Surrogate-model predictions

| formula | symmetry | case | theory | remark | result |
|---|---|---|---|---|---|
| bixbyite In2O3 | Ia-3 | Cd on In's site next to Ti on In's site | ML-hybrid DFT (HSE06) | shallow levels aren't counted | donor ionization energy (1+/0) 2.13 eV |
| hexagonal La2O3 | P-3m1 | Cd on La's site next to Sc on La's site | estimated hybrid DFT (HSE06) | shallow levels aren't counted | ε(1+/0) − E$_{v}$ 0.75 eV |
| Si | - | Au–F complex ($\mathrm{Au_{Si}}$–$\mathrm{F_{Si}}$) | ML-predicted hybrid DFT (HSE06) | shallow levels aren't counted | ε(1+/0) − E$_{v}$ 0.55 eV |
| α-quartz GeO2 | P3121 | C on Ge's site next to Y on Ge's site | ML-estimated hybrid DFT (HSE06) | - | pairing energy (Fermi level at the host's own trapped hole's level, positive means attraction) 0.77 eV |
| 4H-SiC | - | Te–Si complex ($\mathrm{Te_{C}}$–$\mathrm{Si_{i}}$) | ML-predicted hybrid DFT (HSE06) | - | pairing energy ($\mathrm{Te_{C}}^{••}$ + $\mathrm{Si_{i}}^{×}$ → ($\mathrm{Te_{C}}$-$\mathrm{Si_{i}}$)$^{••}$, positive means attraction) 0.06 eV |
| rutile SnO$_{2}$ | P4$_{2}$/mnm | F–Mg complex ($\mathrm{F_{O}}$–$\mathrm{Mg_{Sn}}$) | ML-predicted hybrid DFT (HSE06) | - | pairing energy ($\mathrm{F_{O}}^{•}$ + $\mathrm{Mg_{Sn}}$′′ → ($\mathrm{F_{O}}$-$\mathrm{Mg_{Sn}}$)′, positive means attraction) 1.47 eV |
| GaN | - | diffusion of interstitial Cd, q=+2 | ML-predicted DFT (r2SCAN) | - | migration barrier 0.78 eV |
| ZrO2 | P42/nmc | B migration by the interstitial mechanism, tetragonal, charge -1 | ML-estimated DFT (r2SCAN) | - | migration barrier 1.49 eV |